Estimated by a model fitted to DFT

Calculations on the complex formed by a vacancy on the Zr sublattice and the N interstitial in monoclinic ZrO2 (P21/c) with estimated DFT-HSE06 yield a binding energy (positive if they attract) (v_Zr(-4) + N_i(+1) → v_Zr–N_i(-3)) of 2.93 eV. Calculations on the complex formed by an I-for-O substitution and a Sn-for-Si substitution in alpha-quartz SiO2 with estimated DFT-HSE06 yield a binding energy (positive if they attract) (I_O(0) + Sn_Si(-1) → I_O–Sn_Si(-1)) of 1.55 eV. With ML-predicted DFT-HSE06, we obtain for the complex formed by the Be interstitial and the N interstitial in zircon-type HfSiO4 a binding energy (positive if they attract) (Be_i(+2) + N_i(-2) → Be_i–N_i(0)) of 3.17 eV. Calculations on the complex formed by an Ag-for-Si substitution and the F interstitial in zinc-blende Si0.5Ge0.5 (long-range-ordered alloy) with surrogate DFT-HSE06 (remark: shallow levels aren't counted) yield a transition level below conduction band (+1/0) of 0.96 eV. With ML-DFT-HSE06, we obtain for the complex formed by an Y-for-Zr substitution and a vacancy on the Zr sublattice in ordered Hf0.5Zr0.5O2 (Pc) (long-range-ordered alloy) a binding energy (positive if they attract) (between neutral defects) of 0.87 eV. With ML-estimated DFT-HSE06, we obtain for the complex formed by a Be-for-In substitution and a Cl-for-P substitution in ZB InP a binding energy (positive if they attract) (Be_In(-1) + Cl_P(+2) → Be_In–Cl_P(+1)) of 0.95 eV. Calculations on the complex formed by a Ga-for-Si substitution and the N interstitial in 4H-SiC (P63mc) with ML-DFT-HSE06 yield a binding energy (positive if they attract) (Fermi level at the conduction band's bottom) of -0.55 eV. With estimated DFT-HSE06, we obtain for P on Al's site next to Sn on Al's site in wurtzite AlN (P63mc) a binding energy (positive if they attract) (P_Al(0) + Sn_Al(+1) → P_Al–Sn_Al(+1)) of 0.71 eV. With ML-predicted DFT-HSE06, we obtain for the complex formed by a Si-for-Ga substitution and the Cl interstitial in wurtzite GaN a binding energy (positive if they attract) (Si_Ga(+1) + Cl_i(+1) → Si_Ga–Cl_i(+2)) of -0.36 eV. Calculations on the complex formed by a Cd-for-Zn substitution and the vanadium interstitial in B4 ZnO with estimated DFT-HSE06 (remark: shallow levels aren't counted) yield a transition level above valence band (+2/+1) of 1.89 eV. With ML-predicted DFT-HSE06, we obtain for the complex formed by a Ga-for-Sc substitution and a Mg-for-Sc substitution in cubic Sc2O3 (Ia-3) a binding energy (positive if they attract) (Fermi level at mid-gap) of 0.07 eV. With ML-DFT-HSE06, we obtain for the complex formed by a Nb-for-Ti substitution and a S-for-O substitution in anatase TiO2 (I41/amd) a binding energy (positive if they attract) (Fermi level at mid-gap) of -0.42 eV. Calculations on the complex formed by an As-for-N substitution and the Co interstitial in h-BN with ML-predicted DFT-HSE06 yield a binding energy (positive if they attract) (Fermi level at the valence band's top) of -0.44 eV. Calculations on In_i diffusion in polar orthorhombic HfO2 (+3 charge state) with estimated DFT-HSE06 yield a migration barrier of 2.1 eV. Calculations on the complex formed by a Li-for-Al substitution and the F interstitial in α-Al2O3 with ML-predicted DFT-HSE06 yield a binding energy (positive if they attract) (Li_Al(+1) + F_i(+1) → Li_Al–F_i(+2)) of 1.16 eV. With ML-predicted DFT-r2SCAN, we obtain for Ge_i diffusion in zinc-blende ZnSe (+2 charge state) a migration barrier of 0.83 eV.